README: all listed values are machine-learned estimates of what the stated method would give and should not be cited as calculations or measurements. Some random noise has been added.

In the ML-predicted hybrid DFT (HSE06) description of In on Si's site next to interstitial Li in diamond cubic Si (Fd-3m), the E_bind for neutral pair from neutral constituents (positive if bound) is 1.4 eV.
The ML-predicted hybrid DFT (HSE06) functional places the binding energy (positive if they attract) (between neutral defects) for F_i-Se_Ge in zinc-blende SiGe (F-43m, long-range-ordered alloy) at 2.02 eV.
The entry for a Co–In defect pair (Co_Si–In_Ge) in zinc-blende Si₀.₅Ge₀.₅ (alloy with ordered site occupancy) records the ML-predicted hybrid DFT (HSE06) pair binding energy for neutral defects (> 0 is attractive) as 0.32 eV.
We consider interstitial Au next to interstitial Pd in diamond cubic Si (Fd-3m), for which the ML-predicted hybrid DFT (HSE06) E_bind for neutral defects (positive means attraction) is 1.34 eV.
The total binding energy (fully separated minus clustered, neutral charge states throughout) for a vacant site bordered by two B and one Sb in substitutional positions in α-Ge, according to ML-predicted hybrid DFT (HSE06), is about 1.6 eV.
For the binding energy (positive if they attract) (between neutral defects) for a complex of a substitutional Ru dopant and a substitutional Cl dopant in diamond cubic Si (Fd-3m), the ML-predicted hybrid DFT (HSE06) value is 2.2 eV.
ML-predicted hybrid DFT (HSE06) puts the binding energy (positive if they attract) (between neutral defects) for S on Si's site next to interstitial C in diamond cubic Si (Fd-3m) at 2.33 eV.
In the ML-predicted hybrid DFT (HSE06) description of the copper interstitial held at a cluster of three In substituted next to a vacancy in diamond-cubic germanium, the incremental binding energy (separate cluster and interstitial minus the combined complex, all neutral) is about 1.6 eV.
The ML-predicted hybrid DFT (HSE06) data give the total cluster binding energy for the dopant-decorated vacancy As2NV in Si (remark: all defects neutral) as 5.9 eV.
Next is Ag on Ge's site next to Ta on Ge's site in zinc-blende SiGe (F-43m, an ordered alloy), where ML-predicted hybrid DFT (HSE06) puts the E_bind (positive = bound) for neutral defects at 1.41 eV.
Turning to the Ba_Ge-Ta_i complex in zinc blende Si0.5Ge0.5 (ordered mixed crystal), the ML-predicted hybrid DFT (HSE06) binding energy (positive if they attract) (between neutral defects) amounts to 2.0 eV.
